crystal	space group	functional	predicted energy gap [eV]
Ag31SbO16C16S8	P1, triclinic	ML-GW (G₀W₀@r2SCAN)	1.64